{"compound": "FrY2V3CrO13", "space_group": "Immm", "method": "ML-r²SCAN+U shifted to the HSE06 gap", "optical birefringence at 589 nm": 0.121}
{"compound": "Ga2AsP", "space_group": "R3m", "system": "(10-11) surface, from the bulk band edges", "method": "ML-HSE06", "electron affinity [eV]": 3.36}
{"compound": "AsPd15S", "space_group": "P-4m2", "method": "ML-r²SCAN", "reflectivity at 633 nm [%]": 64.8}
{"compound": "VPb2UO6", "space_group": "P21/c", "method": "ML-r²SCAN shifted to the HSE06 gap", "optical absorption coefficient for vertical transitions at a wavelength of 589 nm [per μm]": 0.0}
{"compound": "BaCa3Sn3P14", "space_group": "Cmm2", "method": "ML-r²SCAN shifted to the HSE06 gap", "real part of the complex refractive index at 589 nm": 3.84}
{"compound": "Mg2HgAlSi2As5Se", "space_group": "P1", "method": "ML-HSEsol, of the electrons alone, at long wavelengths", "birefringence Δn": 0.097}
{"compound": "La2Zn3IrSn4", "space_group": "P-4m2", "method": "ML-r²SCAN", "electronic density of states at the Fermi level N(E_F) [per eV per atom]": 0.434}
{"compound": "Sr3GaP3", "space_group": "P-1", "system": "evaluated at temperature T = 300 K", "method": "ML-r²SCAN+rVV10", "lattice thermal conductivity along the c axis [W m-1 K-1]": 2.13}
{"compound": "Sc3AgPt8", "space_group": "R3m", "method": "ML-r²SCAN", "ε_2 at 633 nm": 27.7}
{"compound": "Ni5Ga3/α-Ga2O3 (0001) interface", "method": "ML-r²SCAN with HSE06 band edges", "remark": "this method failed a lab check", "p-SBH [eV]": 3.41}
{"compound": "Cs2Mg3Te4", "space_group": "Ibam", "system": "Ag_Mg", "method": "ML-r²SCAN+rVV10, against HSE06's band edges", "deepest defect energy level (above the VBM or below the CBM, whichever is closer) [eV]": 1.06}
{"compound": "ZnNi2Pt2Au", "space_group": "P-1", "method": "ML-r²SCAN", "elastic constant C13 [GPa]": 141}
{"compound": "Rb2SF6", "space_group": "P-3m1", "method": "ML-r²SCAN", "effective hole mass for density of states calculations [m_0]": 18.8}
{"compound": "Mo4O10(PO4)", "space_group": "P212121", "system": "(011) surface", "method": "ML-r²SCAN", "directionally averaged tensile surface stress [N/m]": -0.31}
{"compound": "Y2Pt4GeSi3", "space_group": "P-4m2", "method": "ML-r²SCAN", "lightness in the CIE L*a*b* color space": 73.1}
{"compound": "Pd8Ge2S", "space_group": "C2/m", "method": "ML-r²SCAN", "electronic density of states at the Fermi level N(E_F) [per eV per atom]": 0.352}
{"compound": "Ca2PdIr4S4", "space_group": "Fmmm", "method": "ML-r²SCAN", "electronic density of states at the Fermi level N(E_F) [per eV per atom]": 0.367}
{"compound": "AgZnGa", "space_group": "F-43m", "method": "ML-r²SCAN", "reflectivity at 550 nm [%]": 76.1}
{"compound": "BaAl2Cl8", "space_group": "I41/acd", "method": "ML-r²SCAN+rVV10", "elastic constant C44 [GPa]": 4.1}
{"compound": "NpCu3P3", "space_group": "P63/mmc", "method": "ML-r²SCAN", "product of electrical resistivity ρ and carrier mean free path λ [×10⁻¹⁶ Ω m²]": 45.0}
{"compound": "Fe2UO6", "space_group": "P-31m", "method": "ML-r²SCAN+U", "elastic constant C33 [GPa]": 261}
{"compound": "Ba2RhSbO6", "space_group": "I-42d", "method": "ML-r²SCAN", "predicted change in band gap per unit volumetric strain [eV]": -2.29}
{"compound": "Ba3PI2", "space_group": "C2/m", "method": "ML-r²SCAN+rVV10", "E_coh per atom [eV/atom]": 3.88}
{"compound": "CaInF3", "space_group": "R3m", "method": "ML-r²SCAN", "predicted change in band gap per unit volumetric strain [eV]": 0.68}
{"compound": "Nd5Mn2Pt6", "space_group": "R-3c", "method": "ML-r²SCAN", "transverse acoustic velocity [km/s]": 1.74}
{"compound": "GaPd2Ru", "space_group": "P4/mmm", "method": "ML-r²SCAN", "DOS at the Fermi level [per eV per atom]": 0.706}
{"compound": "BaNiZn2Pd", "space_group": "P4/mmm", "method": "ML-r²SCAN", "imaginary dielectric function ε_2 (interband only) at 2 eV": 15.5}
{"compound": "Sr3Al2TeO9", "space_group": "P-3m1", "method": "ML-HSE06", "sub-gap reflectivity R": 0.093}
{"compound": "Ni2RhIr", "space_group": "I4/mmm", "method": "ML-r²SCAN", "ρ_0λ along the best axis [×10⁻¹⁶ Ω m²]": 6.44}
{"compound": "Tl2PbNpS4", "space_group": "P2/m", "method": "ML-r²SCAN+rVV10", "electron DOS effective mass [m_0]": 6.1}
{"compound": "Ba4Nb2O9", "space_group": "P21/c", "method": "ML-r²SCAN", "ionic contribution to the dielectric constant": 25.6}
{"compound": "BaNbSbO6", "space_group": "C2", "method": "ML-r²SCAN shifted to the HSE06 gap", "predicted E_onset − E_g [eV]": 0.491}